Provenance: each value below was estimated by a machine-learned model emulating the named method, and none was calculated or measured. Some random noise has been added.

The association energy (> 0 is attractive) for neutral defects obtained with ML-predicted HSE for the (V_{O} + Ag_{Hf}) complex in HfZrO4 (HZO) (Pc, ordered arrangement of the alloy atoms) is about 6.0 eV.
For the zirconium–platinum complex (Zr_i–Pt_Ga) in zinc blende GaSb, we find the ML-predicted HSE E_bind for neutral pair from neutral constituents (positive = bound) to be 1.73 eV.
Here the binding energy (positive if they attract) (between neutral defects) for Bi on O's site next to interstitial Nb in β-Ga2O3 (C2/m) is given by ML-predicted HSE as about 0.88 eV.
We report the ML-predicted HSE binding energy (neutral pair from neutral constituents, positive if bound) for Cu in an interstitial position adjacent to a Bi-for-Hf substitution (Cu_i–Bi_Hf) in monoclinic hafnia as 1.75 eV.
System: the O(i)–Pt(i) pair in GaSb (gallium antimonide); functional: ML-predicted HSE; E_b (neutral defects, positive means attraction): 0.5 eV.
Next is N_{i}–B_{Ca} in cubic calcium difluoride, where ML-predicted HSE puts the complex binding energy (neutral defects, positive = bound) at 6.6 eV.
If ML-predicted HSE is used for a defect pair of Al at the B position and Si at the N position in h-BN, the resulting binding energy (neutral pair from neutral constituents, energy released on pairing) is 0.2 eV.
According to ML-predicted HSE, the pairing energy (isolated neutral defects minus neutral pair, positive if bound) for 1L MoTe2 containing substitutional lanthanum on the Te site and one fluorine atom adsorbed on the sheet as nearest neighbours equals 3.37 eV.
